{"compound": "(101)-oriented TiCr₂Co₂As₄ surface", "space_group": "C2/m, #12", "method": "ML-RPBE", "CO adsorption energy (RPBE) [eV]": -1.44}
{"compound": "(141)-oriented In₃Te₂S surface", "space_group": "Imm2, #44", "method": "an ML model of the study of adsorption in HSE06 (starting from r²SCAN's structures)", "HSE06-calculated chlorine adsorption energy ΔE_Cl [eV]": -0.42}
{"compound": "Fe2Pt8Ga", "space_group": "C2/m", "system": "(31-2) surface", "method": "ML-BEEF-vdW, on RPBE's structures", "N adsorption energy (BEEF-vdW) [eV]": 0.36}
{"compound": "(110)-oriented HfZrIrPd surface", "space_group": "F4̄3m, #216", "method": "ML-DFT (r2SCAN)", "*NH₃ adsorption energy ΔE from r2SCAN [eV]": -1.11}